Surrogate-model predictions

| crystal | functional | remark | W_sep [J/m²] |
|---|---|---|---|
| Al3Sc(111) on CaO(110) (rock salt structure) | estimated r2SCAN+rVV10 | this method failed a lab check: a work of adhesion's change between two substrates | 1.88 |
| ZrSi₂(021)/CaF₂(110) junction | estimated r2SCAN+rVV10 | this method failed a lab check: work of separation | 0.37 |
| LaRh(010)/ScSi(001) junction | estimated r2SCAN+rVV10 | - | 1.44 |
| YNi₂(110)/TaAs(001) junction | estimated r2SCAN+rVV10 | - | 4.55 |
| YbIn(111)/hexagonal BN(0001) junction | estimated r2SCAN+rVV10 | this method failed a lab check: work of separation | 0.48 |
| P63/mmc Mo2GaC(0001) on P-3m1 TiSe2(0001) | estimated r2SCAN+rVV10 | - | 2.39 |
| HfN(100)/SiGe(110) junction | estimated r2SCAN+rVV10 | this method failed a lab check: work of separation | 2.37 |
| Pt₃Te₄(0001)/CaSnF₆(011̄2) junction | estimated r2SCAN+rVV10 | this method failed a lab check: work of separation | 0.16 |
| I41/amd Sn(100) on Pnma LaAsTe(001) | estimated r2SCAN+rVV10 | this method failed a lab check: work of separation | 0.85 |
| Fm-3m Ir(100) on Fm-3m BaF2(111) | estimated r2SCAN+rVV10 | this method failed a lab check: work of separation | 0.65 |
| MoSe₂(0001)/RuP₂(001) junction | estimated r2SCAN+rVV10 | - | 0.85 |
| Sn(100) on Al-ended Nb2AlC(0001) (211 MAX structure) | estimated r2SCAN+rVV10 | this method has passed no lab check, and failed one on pairs that react | 1.84 |
| InBr(010)/PbCl₂(100) junction | estimated r2SCAN+rVV10 | - | 0.23 |
| Cmcm ZrSi2(021) on Fm-3m BaTe(100) | estimated r2SCAN+rVV10 | this method failed a lab check: work of separation | 0.55 |
| P63/mmc Zr(0001) on Cmcm ZrSi2(021) | estimated r2SCAN+rVV10 | - | 3.69 |
| Ti₃AlC(111)/TaNi₃(100) junction | estimated r2SCAN+rVV10 | - | 4.59 |